Estimates for ideal, clean interfaces

estimated r²SCAN+rVV10 gives face-centered cubic Au(111) on hexagonal NiSb(10-10) a work of separation of 1.58 J/m². estimated r²SCAN+rVV10 gives cubic ScB12(110) on cubic SrF2(110) (remark: this method failed a lab check: work of separation) a work of separation of 1.21 J/m². estimated r²SCAN+rVV10 predicts that full-Heusler Co2FeAl(100) on tetragonal ZrS(001) has a work of separation of 2.08 J/m². estimated r²SCAN+rVV10 gives orthorhombic ScGe(010) on cubic BN(110) (remark: this method failed a lab check: work of separation) a work of separation of 1.85 J/m². estimated r²SCAN+rVV10 gives hexagonal WSe2(0001) on tetragonal PbTiO3(100) a work of separation of 0.45 J/m². estimated r²SCAN+rVV10 predicts that face-centered cubic Pt(100) on rhombohedral NaLuS2(10-14) (remark: this method failed a lab check: work of separation) has a work of separation of 1.72 J/m². estimated r²SCAN+rVV10 predicts that tetragonal Rb2HgO2(001) on rhombohedral CuGaO2(01-12) has a work of separation of 0.35 J/m². estimated r²SCAN+rVV10 gives the MoSi-terminated Mo3Si(001)/Ag(001) interface (remark: this method has passed no lab check, and failed one on pairs that react) a work of separation of 2.31 J/m². estimated r²SCAN+rVV10 gives hexagonal TaS2(0001) on cubic Rb2PtCl6(111) (remark: this method failed a lab check: work of separation) a work of separation of 0.28 J/m². estimated r²SCAN+rVV10 predicts that hexagonal Hf(0001) on NiAs-type RhTe(10-11) has a work of separation of 3.73 J/m². estimated r²SCAN+rVV10 gives cubic AgBr(110) on cubic ScAuSn(110) a work of separation of 1.34 J/m². estimated r²SCAN+rVV10 predicts that monoclinic Ni3Sn4(100) on tetragonal AgAlSe2(110) (remark: this method failed a lab check: work of separation) has a work of separation of 1.39 J/m². estimated r²SCAN+rVV10 predicts that α-Th(111) on orthorhombic FeAl6(001) has a work of separation of 2.75 J/m². estimated r²SCAN+rVV10 gives Im-3m Na(110) on Fm-3m KBr(100) (remark: this method failed a lab check: work of separation) a work of separation of 0.14 J/m². estimated r²SCAN+rVV10 predicts that C2/m TaSb2(20-1) on P3121 B2O3(01-11) (remark: this method failed a lab check: work of separation) has a work of separation of 0.22 J/m². estimated r²SCAN+rVV10 gives rhombohedral LiPb(10-11) on TaN(10-10) (P-6m2) a work of separation of 1.51 J/m². estimated r²SCAN+rVV10 gives tetragonal NbP(001) on tetragonal WSi2(101) a work of separation of 4.22 J/m². estimated r²SCAN+rVV10 gives L21 Co2FeSi(100) on face-centered cubic Au(111) a work of separation of 2.81 J/m². estimated r²SCAN+rVV10 predicts that cubic FeNi3(111) on body-centered cubic Li(111) has a work of separation of 2.27 J/m². estimated r²SCAN+rVV10 predicts that Fm-3m Pt(111) on Fm-3m ThP(100) has a work of separation of 3.65 J/m². estimated r²SCAN+rVV10 predicts that the LiAlO2(100)/Ta(110) interface (remark: this method failed a lab check: a work of adhesion's change between two substrates) has a work of separation of 1.21 J/m². estimated r²SCAN+rVV10 predicts that trigonal ZrTe2(0001) on orthorhombic Li2PdO2(001) (remark: this method failed a lab check: work of separation) has a work of separation of 0.34 J/m². estimated r²SCAN+rVV10 predicts that orthorhombic MgB4(001) on hexagonal SrCuAs(10-10) has a work of separation of 1.35 J/m². estimated r²SCAN+rVV10 predicts that Pm-3m Cu3Au(100) on Fm-3m PbSe(110) (remark: this method failed a lab check: work of separation) has a work of separation of 1.42 J/m².